Estimated by a model fitted to DFT

P42/mnm TaO2(110) on P-3m1 ZrTe2(0001); estimated r2SCAN+rVV10; work of separation per unit area: 0.53 J/m2
Cr(110) deposited on wurtzite-structured AlN(11−20); estimated r2SCAN+rVV10 (remark: this method failed its lab check); interface separation energy: 2.6 J/m2
cubic RhSi(110)/cubic K2Se(111) interface; estimated r2SCAN+rVV10 (remark: this method failed a lab check: work of separation); work of separation per unit area: 0.59 J/m2
cubic ZrW2(110)/cubic Na2S(110) interface; estimated r2SCAN+rVV10 (remark: this method failed a lab check: work of separation); work of separation per unit area: 1.39 J/m2
tetragonal TiAl3(112)/orthorhombic NbB(010) interface; estimated r2SCAN+rVV10; work of separation per unit area: 3.96 J/m2
cubic Nb3Au(100)/cubic NdHg(100) interface; estimated r2SCAN+rVV10; work of separation per unit area: 3.17 J/m2
Pa-3 MgTe2(100) on Pnna GeAsSe(001); estimated r2SCAN+rVV10; work of separation per unit area: 0.24 J/m2
cubic HfC(100)/trigonal HfSe2(0001) interface; estimated r2SCAN+rVV10 (remark: this method failed a lab check: work of separation); work of separation per unit area: 0.66 J/m2
rhombohedral RbNdSe2(0001)/cubic GaSb(111)A interface; estimated r2SCAN+rVV10; work of separation per unit area: 0.33 J/m2
orthorhombic V6Si5(010)/cubic KI(100) interface; estimated r2SCAN+rVV10 (remark: this method failed a lab check: work of separation); work of separation per unit area: 0.47 J/m2
cubic Cu3NbSe4(110)/orthorhombic SiS2(010) interface; estimated r2SCAN+rVV10; work of separation per unit area: 0.38 J/m2
cubic HfRu(110)/orthorhombic BaAg2(011) interface; estimated r2SCAN+rVV10; work of separation per unit area: 1.97 J/m2
cubic MgAg(100)/cubic Au(100) interface; estimated r2SCAN+rVV10; work of separation per unit area: 2.81 J/m2
P21/m ZrSe3(101) on C2/m AlNbO4(001); estimated r2SCAN+rVV10; work of separation per unit area: 0.31 J/m2
tetragonal Y2BiO2(001)/hexagonal Nb2AlC(0001) interface; estimated r2SCAN+rVV10; work of separation per unit area: 3.2 J/m2
P63/mmc TiSe(10-10) on Cmcm HfGe2(010); estimated r2SCAN+rVV10; work of separation per unit area: 1.58 J/m2
cubic YZn(111)/hexagonal Zr(0001) interface; estimated r2SCAN+rVV10; work of separation per unit area: 2.86 J/m2
tetragonal SrNb4O6(001)/cubic CoAl2O4(100) interface; estimated r2SCAN+rVV10 (remark: this method failed a lab check: work of separation); work of separation per unit area: 2.48 J/m2
cubic NiSi2(111)/cubic BeSe(111)A interface; estimated r2SCAN+rVV10 (remark: this method failed a lab check: work of separation); work of separation per unit area: 1.05 J/m2
orthorhombic CuSe2(101)/cubic ScB12(111) interface; estimated r2SCAN+rVV10; work of separation per unit area: 1.99 J/m2
cubic Cr(100)/cubic La(100) interface; estimated r2SCAN+rVV10; work of separation per unit area: 2.12 J/m2
I4/mcm Zr2Si(101) on Fm-3m TbTe(100); estimated r2SCAN+rVV10; work of separation per unit area: 1.63 J/m2
tetragonal MnIr(101)/trigonal Ta2N(0001) interface; estimated r2SCAN+rVV10; work of separation per unit area: 5.3 J/m2
hexagonal Ho(10-11)/hexagonal GaN(10-10) interface; estimated r2SCAN+rVV10 (remark: this method failed a lab check: work of separation); work of separation per unit area: 2.96 J/m2